Machine-learning estimates, not calculations

According to ML-estimated r2SCAN+rVV10, MgCl$_2$(0001) (P$\bar{3}$m1) on K$_3$Sb(10$\bar{1}$0) (P6$_3$/mmc) has a work of separation of 0.2 J/m2.
According to ML-estimated r2SCAN+rVV10, TaAs(001) (I4$_1$md) on NiGe(001) (Pnma) has a work of separation of 3 J/m2.
At the ML-estimated r2SCAN+rVV10 level, InBr(110) (Cmcm) on AlAs(110) (F$\bar{4}$3m) shows a work of separation of 0.6 J/m2.
At the ML-estimated r2SCAN+rVV10 level, AgAlSe$_2$(101) (I$\bar{4}$2d) on Ga$_2$Te$_5$(121) (I4/m) shows a work of separation of 0.5 J/m2.
According to ML-estimated r2SCAN+rVV10, R3m NiS(10-11) on Fd-3m LiZn(111) has a work of separation of 1.8 J/m2.
According to ML-estimated r2SCAN+rVV10, VB(001) (Cmcm) on PrMg$_2$(111) (Fd$\bar{3}$m) has a work of separation of 3.1 J/m2.
According to ML-estimated r2SCAN+rVV10, Ir(111) (Fm$\bar{3}$m) on Tm(0001) (P6$_3$/mmc) has a work of separation of 5.1 J/m2.
At the ML-estimated r2SCAN+rVV10 level, Ta$_2$B(001) (I4/mcm) on SrTiN$_2$(001) (P4/nmm) (remark: this method failed a lab check: work of separation) shows a work of separation of 2.2 J/m2.